Machine-learning estimates for known or invented materials (not first-principles results)

trigonal NaCaLuF6 (space group P3); ML-HSE06; predicted energy gap: 9.81 eV
monoclinic Cs2S5O16 (space group P21); ML-DD-r2SCANH with spin-orbit coupling; predicted energy gap: 9.92 eV
tetragonal Sr3Sc2O5F2 (space group I4/mmm); ML-HSE06+D3; predicted energy gap: 5.51 eV
tetragonal La2GeWO8 (space group I-4); ML-HSE06; predicted energy gap: 4.80 eV
monoclinic Mn8TeS7 (space group C2/c); ML-GW (G0W0 from r2SCAN); predicted energy gap: 2.00 eV
orthorhombic CsLi2VSe3S (space group Ama2); ML-G0W0 with spin-orbit coupling; predicted energy gap: 2.99 eV
Sr2PH (space group P21/c); ML-DD-RSH-CAM with spin-orbit coupling; predicted energy gap: 2.52 eV
orthorhombic LaBiSe3 (space group Pnma); ML-HSE06; predicted energy gap: 1.58 eV
Cu3ZnBeO5 (space group P212121); ML-GW (G0W0 from r2SCAN); predicted energy gap: 1.96 eV
monoclinic NaSnSi7P2 (space group P21/m); ML-HSE06; predicted energy gap: 0.66 eV
triclinic K2Ga2O(PO4)2 (space group P-1); ML-HSE06; predicted energy gap: 6.08 eV
hexagonal SrY4Ti3O13 (space group P63); ML-HSE06; predicted energy gap: 4.80 eV
orthorhombic TlVO2F2 (space group Cmcm); ML-G0W0 with spin-orbit coupling; predicted energy gap: 4.32 eV
rhombohedral SrLaSbTe (space group R3m); ML-HSE06; predicted energy gap: 0.87 eV
orthorhombic Sr3HfTh2Br18 (space group Pccm); ML-HSE06; predicted energy gap: 4.02 eV
hexagonal ScBeCCl (space group P63mc); ML-HSE06; predicted energy gap: 2.12 eV
triclinic Mn2Ti3V(PO4)6 (space group P1); ML-HSE06; predicted energy gap: 1.93 eV
NaThTaO5 (space group P21); ML-HSE06; predicted energy gap: 5.33 eV
orthorhombic PbMn2ZnSb4 (space group I212121); ML-HSE06; predicted energy gap: 0.00 eV
tetragonal RaNi2O2 (space group I41/amd); ML-DD-RSH-CAM with spin-orbit coupling; predicted energy gap: 2.67 eV
monoclinic WCd15La8S8 (space group C2); ML-HSE06; predicted energy gap: 0.00 eV
triclinic AgZnF5 (space group P-1); ML-HSE06; predicted energy gap: 2.10 eV
monoclinic SrMgTi3O8 (space group C2/m); ML-DD-r2SCANH with spin-orbit coupling; predicted energy gap: 5.42 eV
tetragonal SnGeSi2 (space group I-42d); ML-DD-RSH-CAM with spin-orbit coupling; predicted energy gap: 0.85 eV
rhombohedral CsMgSeS2 (space group R-3); ML-GW (G0W0 from r2SCAN); predicted energy gap: 3.51 eV
orthorhombic BaTl16Sb3S28 (space group Pmn21); ML-HSE06; predicted energy gap: 0.00 eV
monoclinic Zn2GaSbN4 (space group Pc); ML-HSE06; predicted energy gap: 2.03 eV
Sr16Mg5Bi5SbS (space group C2/m); ML-HSE06; predicted energy gap: 0.00 eV
monoclinic RbSrTlS2 (space group P21); ML-HSE06; predicted energy gap: 2.50 eV
triclinic Rb3NbTeS3 (space group P1); ML-HSE06; predicted energy gap: 2.66 eV
triclinic Nb2F13 (space group P-1); ML-HSE06; predicted energy gap: 2.77 eV
Li2GaBSe4 (space group I-4); ML-G0W0 with spin-orbit coupling; predicted energy gap: 3.93 eV